Rough figures, taken from calculations and perturbed at random

zinc-blende indium(III) phosphide, Cl_{i} diffusion, 1+ charge state by approximate HSE06 => migration barrier (in all three dimensions) 1.17 eV